Neural-network predictions.

| Formula | Functional | Remark | Ideal work of separation [J m-2] |
|---|---|---|---|
| P3121 Se(10-10) on I4/mmm Bi2O2Se(101) | ML-r2SCAN+rVV10 | this method failed a lab check | 0.3 |